Wherever a method is named below, the value is a machine-learned estimate of what it would give, not a calculation or measurement. Some random noise has been added.

Result for Li(110) on B-ended aluminium diboride-type TiB2(0001) with O at an areal density of 11.4 nm^-2 where the two meet (remark: this method has passed no lab check, and failed one on pairs that react), estimated r2SCAN+rVV10 level, relaxed work of separation (impurity left on the energetically preferred surface): 0.5 J/m2.
Estimated r2SCAN puts the segregation energy (negative when the best interface site is more stable than a site inside the semiconductor) for a single B interstitial where LaOs2 meets Si(111) (remark: an idealized interface) at -4.0 eV.
If estimated HSE06 is used for a single Ta interstitial as a nearest neighbour of Ru substituting for Zn in ZnO (P63mc), the resulting binding energy (drop in energy from two distant neutral defects to one neutral pair) is about 3.3 eV.
The estimated r2SCAN prediction for the segregation energy per dopant atom of Ag at an interstitial site at the plane of contact between Sc5Pb3 and Ge(001) (remark: an idealized interface) is -1.8 eV.
Going by estimated r2SCAN+rVV10, the interfacial work of separation for Pd(001) deposited over B impurities at 1.4e15 cm⁻² on rutile-type IrO2(110) (remark: this method has passed no lab check, and failed one on pairs that react) should be 3.4 J/m2.
